Estimated by a model fitted to DFT

Formula	Space group	System	Theory	Result
zinc-blende InP	F-43m	Zn on In's site next to interstitial vanadium (V, which isn't a vacancy)	surrogate HSE06 hybrid DFT	E$_{b}$ for Zn$_\text{In}$′ + vanadium$_\text{i}^{••}$ -> (Zn$_\text{In}$-vanadium$_\text{i}$)$^{•}$ (energy cost of separating the pair) 0.96 eV
zircon-type HfSiO$_{4}$	-	W$_\text{Hf}$-Al$_\text{Si}$ associate	ML-predicted HSE06 hybrid DFT	E$_{b}$ for Al$_\text{Si}$′ + W$_\text{Hf}^{••}$ -> (Al$_\text{Si}$-W$_\text{Hf}$)$^{•}$ (energy cost of separating the pair) 0.94 eV
O4 Si1 Zr1	I4$_{1}$/amd	O$_\text{i}$-Re$_\text{Si}$ associate	estimated HSE06 hybrid DFT	E$_{b}$ for Re$_\text{Si}^{•}$ + O$_\text{i}^{×}$ -> (Re$_\text{Si}$-O$_\text{i}$)$^{•}$ (energy cost of separating the pair) 2.25 eV
CuAu-I ordered InGaAs$_{2}$	-	Sc$_\text{In}$-Cd$_\text{Ga}$ associate, ordered alloy	ML-predicted HSE06 hybrid DFT	E$_{b}$ for Fermi energy at the conduction band edge (energy cost of separating the pair) 0.01 eV
alpha-SnO	P4/nmm	interstitial Cl next to interstitial Co	ML-predicted HSE06 hybrid DFT	E$_{b}$ for neutral pair from neutral constituents (energy cost of separating the pair) 1.01 eV
alpha-Al2O3	R-3c	Fe on Al's site next to Zn on Al's site	ML-estimated HSE06 hybrid DFT	E$_{b}$ for Fe$_\text{Al}^{•}$ + Zn$_\text{Al}^{×}$ -> (Fe$_\text{Al}$-Zn$_\text{Al}$)$^{•}$ (energy cost of separating the pair) 0.63 eV
3C-SiC	-	B$_\text{Si}$-Al$_\text{C}$ associate	estimated HSE06 hybrid DFT	E$_{b}$ for Fermi energy at the valence band edge (energy cost of separating the pair) 2.54 eV
diamond cubic Si	Fd$\bar{3}$m	Bi$_\text{Si}$-Ag$_\text{Si}$ associate	surrogate HSE06 hybrid DFT	E$_{b}$ for Fermi energy at the valence band edge (energy cost of separating the pair) 0.22 eV